Machine-learning estimates, not calculations

| crystal | case | theory | binding energy (attraction positive) for Ba_Hf(-1) + Fe_Hf(-1) → Ba_Hf–Fe_Hf(-2) [eV] |
|---|---|---|---|
| polar orthorhombic HfO2 | first-neighbour pair formed by Ba occupying one Hf site and the Fe_Hf substitutional defect | ML-estimated HSE06 | 0.77 |